Estimated by a model fitted to DFT

polar orthorhombic hafnium(IV) oxide in Pca21, complex formed by a Lu-on-Hf substitution and an Al-on-Hf substitution by surrogate DFT-HSE06 (remark: shallow levels aren't counted) -> (+1/+2) thermodynamic transition level above the valence band edge 0.39 eV
zinc-blende AlAs in F-43m, N on As's site next to interstitial Na by estimated DFT-HSE06 -> pair binding energy for (N_As–Na_i)′ formed from N_As× + Na_i• + 2 e⁻ (positive if bound) 0.27 eV
quartz (silicon(IV) oxide) in P3221, complex formed by a S-on-O substitution and a P-on-Si substitution by surrogate DFT-HSE06 (remark: shallow levels aren't counted) -> (+1/+2) thermodynamic transition level below the conduction band edge 7.76 eV
hafnium zirconate in Pc, complex formed by a F-on-O substitution and a B-on-Zr substitution, chemically ordered alloy by ML-estimated DFT-HSE06 (remark: shallow levels aren't counted) -> (+1/+2) thermodynamic transition level above the valence band edge 0.7 eV
diamond-cubic elemental silicon, interstitial Cr (Cr_i) diffusion, q = +1 by ML-DFT-HSE06 -> migration barrier 0.85 eV
alpha-aluminum(III) oxide in R-3c, complex formed by a Mo-on-Al substitution and an As-on-Al substitution by ML-predicted DFT-HSE06 (remark: shallow levels aren't counted) -> (+3/+4) thermodynamic transition level above the valence band edge 1.77 eV
CuAu-I ordered InGaAs2, complex formed by vanadium in an interstitial position and a Zr-on-In substitution, chemically ordered alloy by surrogate DFT-HSE06 -> pair binding energy for EF at midgap (positive if bound) -0.14 eV
C in Fd-3m, La on C's site next to P on C's site by ML-DFT-HSE06 (remark: shallow levels aren't counted) -> (0/+1) thermodynamic transition level above the valence band edge 2.17 eV
alpha-quartz germanium(IV) oxide, complex formed by a Se-on-O substitution and a N-on-O substitution by surrogate DFT-HSE06 (remark: shallow levels aren't counted) -> (+1/+2) thermodynamic transition level above the valence band edge 1.26 eV
baddeleyite (zirconium(IV) oxide), complex formed by a W-on-Zr substitution and a Sc-on-Zr substitution by estimated DFT-HSE06 (remark: shallow levels aren't counted) -> (+1/+2) thermodynamic transition level above the valence band edge 0.25 eV
wurtzite ZnO in P63mc, As on Zn's site next to a vacancy of Zn by surrogate DFT-HSE06 -> pair binding energy for neutral defects (positive if bound) 4.37 eV
monoclinic gallium sesquioxide, complex formed by a Sr-on-Ga substitution and a N-on-O substitution by estimated DFT-HSE06 -> pair binding energy for Fermi level at the host's own trapped hole's level (positive if bound) 0.82 eV
hexagonal La2O3 in P-3m1, Zr on La's site next to interstitial F by ML-estimated DFT-HSE06 -> pair binding energy for neutral defects (positive if bound) 4.33 eV
w-aluminium nitride, complex formed by an Y-on-Al substitution and a Fe-on-Al substitution by ML-DFT-HSE06 -> pair binding energy for (Fe_Al–Y_Al)× formed from Fe_Al× + Y_Al× (positive if bound) 0.09 eV
rhombohedral yttrium oxide fluoride, interstitial Sb (Sb_i) diffusion, q = +3 by ML-DFT-r2SCAN -> migration barrier 1.94 eV
β-trisilicon tetranitride, interstitial Ge (Ge_i) diffusion, q = +4 by ML-predicted DFT-HSE06 -> migration barrier 0.44 eV
3C-carborundum, complex formed by a Te-on-C substitution and a P-on-Si substitution by ML-estimated DFT-HSE06 (remark: shallow levels aren't counted) -> (+1/+2) thermodynamic transition level above the valence band edge 1.76 eV
cubic gallium monoarsenide, complex formed by C in an interstitial position and a Te-on-As substitution by surrogate DFT-HSE06 (remark: shallow levels aren't counted) -> (−1/0) thermodynamic transition level above the valence band edge 1.29 eV
cubic diindium trioxide, complex formed by N in an interstitial position and a Li-on-In substitution by ML-DFT-HSE06 (remark: shallow levels aren't counted) -> (0/+1) thermodynamic transition level above the valence band edge 1.6 eV
diamond-cubic Ge in Fd-3m, In on Ge's site next to interstitial K by ML-estimated DFT-HSE06 -> pair binding energy for neutral defects (positive if bound) 1.18 eV
zinc-blende ZnSe, complex formed by a Mo-on-Zn substitution and an As-on-Se substitution by estimated DFT-HSE06 -> pair binding energy for (As_Se–Mo_Zn)′ formed from As_Se′ + Mo_Zn× (positive if bound) 0.33 eV
anatase titanium(IV) oxide, complex formed by Fe in an interstitial position and a missing Ti atom by surrogate DFT-HSE06 -> pair binding energy for EF at midgap (positive if bound) 2.44 eV
zinc-blende indium monophosphide in F-43m, complex formed by a Ge-on-In substitution and an As-on-In substitution by ML-DFT-HSE06 -> pair binding energy for EF at midgap (positive if bound) -0.11 eV
MgO in Fm-3m, Li on Mg's site next to interstitial F by ML-predicted DFT-HSE06 (remark: shallow levels aren't counted) -> (−1/0) thermodynamic transition level above the valence band edge 1.47 eV
indium gallium zinc oxide in P2/m, complex formed by N in an interstitial position and H in an interstitial position, chemically ordered alloy by ML-DFT-HSE06 (remark: shallow levels aren't counted) -> (0/+1) thermodynamic transition level above the valence band edge 1.36 eV
zinc-blende SiGe, complex formed by O in an interstitial position and an I-on-Ge substitution, chemically ordered alloy by surrogate DFT-HSE06 (remark: shallow levels aren't counted) -> (+1/+2) thermodynamic transition level above the valence band edge 0.47 eV
wurtzite GaN in P63mc, C on N's site next to interstitial Na by estimated DFT-HSE06 -> pair binding energy for neutral defects (positive if bound) 3.06 eV
h-boron nitride, complex formed by a Zr-on-B substitution and a Lu-on-B substitution by ML-estimated DFT-HSE06 (remark: shallow levels aren't counted) -> (−1/0) thermodynamic transition level above the valence band edge 4.29 eV
cubic gallium monophosphide, complex formed by a Sr-on-Ga substitution and a Cd-on-Ga substitution by ML-predicted DFT-HSE06 -> pair binding energy for (Cd_Ga–Sr_Ga)• formed from Cd_Ga′ + Sr_Ga• + h⁺ (positive if bound) 0.47 eV
2H-moly disulfide, complex formed by a N-on-S substitution and an Ag-on-Mo substitution by estimated DFT-HSE06 -> pair binding energy for neutral defects (positive if bound) 0.46 eV
2H-WS2 in P63/mmc, Al on W's site next to Na on W's site by ML-estimated DFT-HSE06 -> pair binding energy for (Al_W–Na_W)′′′ formed from Al_W′′ + Na_W′ (positive if bound) 0.22 eV
tetragonal SrTiO3 in I4/mcm, Mo on Ti's site next to N on O's site by surrogate DFT-HSE06 (remark: shallow levels aren't counted) -> (+5/+6) thermodynamic transition level above the valence band edge 1.23 eV